| compound | symmetry | functional | result |
|---|---|---|---|
| P21/c HfO2(10-1) on Cmce Ba2PdF6(100) | - | ML-r2SCAN+rVV10 with HSE06 band edges | valence band offset ΔE_v (positive if lower in Ba2PdF6) 0.60 eV |
| CsTa14Ge14O35 | No. 174 | ML-DFT (r2SCAN) | K_0 73 GPa |